Estimated by a model fitted to DFT

4H-SiC (P63mc), Co atom at an interstitial site beside Cr substituting for Si by ML-HSE06 → pair binding energy (Cr_Si(0) + Co_i(+1) → Cr_Si–Co_i(+1)) 0.64 eV